Approximate values: calculated results with some random noise added.

If approximate r2SCAN meta-GGA is used for an As_Si-V_C pair in 4H-SiC (P63mc), the resulting binding energy E_b (positive means attraction) for As_Si^{+} + V_C^{+} ⇌ (As_Si-V_C)^{2+} is 0.91 eV.
Modelling a C_Si-Mg_Si pair in β-Si3N4 (P63/m) with approximate HSE06 hybrid DFT, one finds that the (0/-) charge transition level below the CBM is 3.70 eV.
Using approximate r2SCAN+rVV10 with HSE06 band edges, we find that the ΔE_v (ZnSiAs2 relative to SrAu2O4) for I-42d ZnSiAs2(110) on I41/a SrAu2O4(110) is 1.68 eV.
In approximate HSE06 hybrid DFT, the binding energy E_b (positive means attraction) for E_F at the VBM associated with a Si_C-V_C pair in cubic diamond (C) is 4.4 eV.
